Surrogate-model predictions

Within estimated HSE06, a molybdenum atom occupying a silicon lattice site complexed with chromium at an interstitial site in zircon (ZrSiO4) is found to have a binding energy E_b for neutral pair from neutral constituents (positive = bound) of 1.17 eV.

Within estimated HSE06, an indium atom occupying a silicon lattice site complexed with a lithium atom occupying a silicon lattice site in beta-Si3N4 (P6_3/m, hexagonal) is found to have a binding energy E_b for neutral pair from neutral constituents (positive = bound) of 1.06 eV.